The following values are all machine-learning estimates of the named functional's results, rather than calculations or measurements. Some random noise has been added.

The ML-estimated r2SCAN number for the bulk-to-interface segregation energy of one Mn atom in an interstitial position at the interface of silicon(100) with an overlayer of TiIr3 (remark: an idealized interface) is -2.8 eV.
Note on the beryllium–nitrogen complex (Be<sub>Si</sub>–N<sub>i</sub>) in diamond cubic Si (#227): binding energy for neutral defects (positive if bound) with ML-estimated HSE06 is about 2.3 eV.
Note that the ML-estimated HSE06 binding energy (positive if they attract) (between neutral defects) for the titanium-nickel pair (Ti_{Si}–Niᵢ) in 3C-silicon carbide is about 0.47 eV.
Within ML-estimated HSE06, the E_bind (neutral pair from neutral constituents, energy released on pairing) for tantalum incorporated on the tungsten sublattice complexed with bromine incorporated on the sulfur sublattice in tungstenite (tungsten(IV) sulfide) (P6_3/mmc) comes to 1.8 eV.
Property: pairing energy (neutral pair from neutral constituents, positive = bound); system: H on O's site next to P on O's site in Si2N2O (Cmc21); ML-estimated HSE06 value: about 0.9 eV.
ML-estimated HSE06 predicts the pair binding strength (energy by which the neutral pair lies below its separate neutral constituents) for the Se monovacancy and Cl occupying one Se site in adjacent positions in the single-layer molybdenum diselenide lattice to be 1.2 eV.
The ML-estimated HSE06 data give the neutral-pair binding energy (positive when the pair is more stable than its separate neutral parts) for single-layer tungsten diselenide containing an added W atom on top of the layer and Te substituting for Se as nearest neighbours as -0.9 eV.
The ML-estimated r2SCAN functional places the relaxed separation work (lower of the values for leaving the impurity on the film or on the substrate) for indium(101) bonded to cobalt disilicide (110) with S at 9.0 atoms per nm² in between (remark: not checked against measurements) at 0.8 J m⁻².
Evaluating the binding energy of the complex for neutral pair from neutral constituents (isolated defects minus complex) for vanadium on Ge's site next to interstitial Ta in zinc-blende SiGe (F-43m, an ordered alloy) with ML-estimated HSE06 gives 1.5 eV.
The entry for gallium(010) on Sr-terminated SrVO3(001) with 4.1 F atoms per square nanometre where the two meet (remark: not checked against measurements) records the ML-estimated r2SCAN work of separation (relaxed separated slabs minus the joined interface, per unit area, with the impurity on its preferred side) as about 0.6 J m⁻².
In the case of Te on a host lattice site at the palladium monotelluride/silicon(111) interface (remark: an idealized interface), the minimum segregation energy (interface minus semiconductor interior, at the most favourable site) from ML-estimated r2SCAN is -1.6 eV.
In this work, the dopant segregation energy for an interstitial N atom where gadolinium (hcp) meets SiGe(100) (remark: an idealized interface) at the ML-estimated r2SCAN level is about -4.6 eV.
For reference, the ML-estimated r2SCAN dopant segregation energy (positive if the dopant prefers the semiconductor interior to every interface site) for VIr3 on SiGe(110) with a single Be atom replacing Si at the interface (remark: an idealized interface) is -0.7 eV.
At the ML-estimated r2SCAN level, the dopant segregation energy for the cadmium (hcp)/silicon(100) heterointerface hosting the Zr_i defect (remark: an idealized interface) is about -2.1 eV.
Applied to a layer of lead(111) on a substrate of B-terminated tantalum diboride (0001) with a sheet density of 8.1e14 H atoms per cm² sandwiched between them (remark: not checked against measurements), ML-estimated r2SCAN gives the relaxed separation work as 0.26 J m⁻².
Method: ML-estimated r²SCAN+rVV10; property: relaxed film-substrate work of separation; structure: tin(100) on hafnium disilicide (111) with 2.6e14 H atoms per square centimetre trapped beneath the film (remark: this method has passed no lab check, and failed one on pairs that react); value: 0.98 J m⁻².
For vanadium on Si's site next to interstitial Ru in zinc-blende SiGe (F-43m, an ordered alloy), the complex binding energy for neutral pair from neutral constituents (positive if bound) expected from ML-estimated HSE06 is 1.73 eV.
Modelling one Ru atom in an interstitial position at the boundary between SiGe(110) and a film of yttrium monosilicide (remark: an idealized interface) with ML-estimated r2SCAN, one finds that the segregation energy (final minus initial energy as the dopant leaves the semiconductor interior for the best interface site) is -2.2 eV.
